Machine-learning estimates, not calculations

With ML-predicted HSE06, we obtain for an extra Ni atom between lattice sites adjacent to P occupying one N site in wurtzite GaN a binding energy (positive if they attract) (P_N(0) + Ni_i(+1) → P_N–Ni_i(+1)) of 0.26 eV.